Note: every value here is a machine-learned estimate of the named method's result; none was calculated or measured. Some random noise has been added.

Checked the ML-HSE pair binding energy for neutral defects (positive if bound) for Hf on Si's site next to O on Si's site in diamond cubic Si (Fd-3m) and got about 2.93 eV.
We report the ML-HSE pair binding energy (positive = bound) for neutral defects for the O–Ag complex (O_Si–Ag_Si) in zinc-blende SiGe (chemically ordered alloy) as 1.0 eV.
For a system consisting of the Co–F complex (Co_Ge–F_i) in zinc-blende Si0.5Ge0.5 (F-43m, modeled as an ordered alloy), the ML-HSE complex binding energy for neutral pair from neutral constituents (positive if bound) is 1.18 eV.
The ML-HSE value of the pairing energy (neutral pair from neutral constituents, energy cost of separating the pair) for a substitutional Te dopant next to Ag in an interstitial position in diamond cubic Si (Fd-3m) is about 0.3 eV.
The value we adopt for the ML-HSE binding energy (positive if they attract) (between neutral defects) of the hafnium–strontium complex (Hf_i–Sr_Ge) in zinc-blende SiGe (an ordered alloy) is 2.60 eV.
For an In–Co defect pair (In_{Si}–Coᵢ) in zinc-blende GeSi (ordered arrangement of the alloy atoms), we find the ML-HSE binding energy Eb (> 0 is attractive) for neutral pair from neutral constituents to be 1.2 eV.
This section concerns a single Zr interstitial trapped by a vacancy whose nearest neighbours include four P in Ge, whose interstitial binding energy (relative to the existing neutral cluster and a distant neutral interstitial, positive if bound) in ML-HSE is 3.0 eV.
Question: For the vacancy–scandium complex (V_Ge–Sc_Si) in zinc-blende Si0.5Ge0.5 (ordered alloy), what is the E_bind for neutral pair from neutral constituents (isolated defects minus complex) in ML-HSE? Answer: 2.7 eV.
For a cluster of four Se substituted next to a vacancy in diamond-cubic Ge (Fd$\bar{3}$m) with the Ni interstitial attached (remark: all defects neutral), the binding energy of the added interstitial expected from ML-HSE is 1.1 eV.
ML-HSE puts the total association energy (energy released when the vacancy and all dopants come together, all species neutral) for the vacancy-centred BSb3V cluster in diamond-cubic Ge at 4.5 eV.
According to ML-HSE, the E<sub>b</sub> for neutral pair from neutral constituents (positive if bound) for interstitial Au next to interstitial Zr in diamond-cubic Ge (Fd-3m) equals 1.7 eV.
[ML-HSE] The sequential binding energy (energy with which the preformed neutral cluster holds one further neutral interstitial) for a single Au interstitial bound to a vacant site bordered by one Te in substitutional positions in diamond-cubic Ge (Fd-3m) is 3.9 eV.
Modelling Ge_Si–Cl_i in silicon-I with ML-HSE, one finds that the binding energy (positive if they attract) (between neutral defects) is -0.1 eV.
For the binding energy (positive if they attract) (between neutral defects) of the La_Ge-F_Si associate in zinc-blende Si0.5Ge0.5 (No. 216, atomically ordered alloy), ML-HSE yields 4.36 eV.
We report the ML-HSE stepwise interstitial binding energy for an interstitial Cl atom added to a monovacancy with two Mg substituted in its first shell in diamond-cubic Ge (Fd-3m) (remark: all defects neutral) as 3.4 eV.
When a nearest-neighbor Pd_Ge–W_i pair in α-Ge is treated with ML-HSE, the binding energy of the complex for neutral defects (> 0 is attractive) is 1.8 eV.
